Estimates, from a fitted model

# ML-estimated high-frequency dielectric constant; ML-estimated thermal conductivity [W/(m K)]; ML-estimated modulus of compression [GPa]; ML-estimated Debye temperature [K]
NiTa2F12: 2.2 1.83 25.1 266
K0.04Rb0.96Cl: 2.2 2.11 16.5 169
Si3Ga4: 20 4.51 74 374
Ga0.89In0.11N: 5.2 30.7 185 583
Li6GaAgP2O10: 2.7 1.65 78 508
LuMnAsO (P4/nmm, No. 129): 9 4.06 81 270
Nd2GeO4 (Pnma, No. 62): 4.5 1.84 103 347
NdH12N3O15: 2.4 1.25 22.1 291
Y(FeO2)3: 5.1 6.0 173 537
K7Zn4F15: 2.1 2.70 51 365
DyFeMoO6: 4.6 2.55 110 389